Estimated by a model fitted to DFT

The N$_{\mathrm{i}}$-N$_{\mathrm{O}}$ associate in monoclinic HfO$_2$ was studied in estimated HSE (remark: shallow levels aren't counted), where its donor level (+/0) above E$_v$ equals 2.42 eV.

Within estimated HSE, C on O's site next to Ti on Mg's site in MgO in Fm-3m (remark: shallow levels aren't counted) is found to have a transition level (4+/2+) above E$_v$ of 1.33 eV.

Within estimated HSE, diffusion of interstitial hafnium in fluorite-type CaF$_2$ (1+ charge state) is found to have a migration barrier of 1.96 eV.

Within estimated HSE, the Sn$_{\mathrm{Si}}$-Ag$_{\mathrm{Si}}$ associate in beta-Si$_3$N$_4$ (remark: shallow levels aren't counted) is found to have a donor level (+/0) above E$_v$ of 0.09 eV.

Within ML-estimated HSE, the V$_{\mathrm{Ti}}$-Mo$_{\mathrm{Sr}}$ associate in antiferrodistortive TiSrO$_3$ (remark: shallow levels aren't counted) is found to have a triple acceptor level (2−/3−) above E$_v$ of 2.69 eV.

Within ML-estimated HSE, a vacancy of O next to interstitial Ni in monoclinic ZrO2 in P21/c is found to have an association energy for (V$_{\mathrm{O}}$–Ni$_{\mathrm{i}}$)$^{2+}$ from V$_{\mathrm{O}}^{2+}$ + Ni$_{\mathrm{i}}^{0}$ (isolated defects minus complex) of 0.99 eV.

The V$_{\mathrm{In}}$-Cl$_{\mathrm{O}}$ associate in bixbyite In$_2$O$_3$ was studied in ML-predicted HSE, where its association energy for Fermi level at the host's own trapped hole's level (isolated defects minus complex) equals 0.63 eV.

Within ML-estimated r²SCAN, diffusion of interstitial molybdenum in rhombohedral AlLaO$_3$ (neutral charge state) is found to have a migration barrier of 1.43 eV.

The H$_{\mathrm{i}}$-Ga$_{\mathrm{Se}}$ associate in sphalerite ZnSe was studied in ML-predicted HSE (remark: shallow levels aren't counted), where its donor level (+/0) below E$_c$ equals 1.89 eV.

Lu on B's site next to N on B's site in h-BN in P63/mmc was studied in estimated HSE, where its association energy for (Lu$_{\mathrm{B}}$–N$_{\mathrm{B}}$)$^{+}$ from Lu$_{\mathrm{B}}^{0}$ + N$_{\mathrm{B}}^{+}$ (isolated defects minus complex) equals 1.45 eV.

Within ML-predicted HSE, the Ti$_{\mathrm{Al}}$-Be$_{\mathrm{Al}}$ associate in α-Al$_2$O$_3$ in R$\bar{3}$c is found to have an association energy for neutral defects (isolated defects minus complex) of 3.66 eV.

Within ML-predicted HSE, the N$_{\mathrm{i}}$-Cu$_{\mathrm{i}}$ associate in Si-I is found to have an association energy for (Cu$_{\mathrm{i}}$–N$_{\mathrm{i}}$)$^{+}$ from Cu$_{\mathrm{i}}^{+}$ + N$_{\mathrm{i}}^{0}$ (isolated defects minus complex) of 0.76 eV.

Within surrogate HSE, the H$_{\mathrm{i}}$-Si$_{\mathrm{W}}$ associate in 2H-WSe$_2$ is found to have an association energy for neutral defects (isolated defects minus complex) of 1.55 eV.

The P$_{\mathrm{N}}$-Ge$_{\mathrm{Al}}$ associate in wurtzite AlN in P6$_3$mc was studied in ML-estimated HSE, where its association energy for (Ge$_{\mathrm{Al}}$–P$_{\mathrm{N}}$)$^{2+}$ from Ge$_{\mathrm{Al}}^{+}$ + P$_{\mathrm{N}}^{+}$ (isolated defects minus complex) equals -0.26 eV.

Within ML-HSE, Be on Si's site next to Zn on Ge's site in zinc-blende SiGe in F-43m (an ordered alloy) (remark: shallow levels aren't counted) is found to have a transition level (3−/4−) above E$_v$ of 0.73 eV.

Within ML-estimated r²SCAN, diffusion of interstitial nitrogen in rhombohedral YOF (3+ charge state) is found to have a migration barrier of 1.19 eV.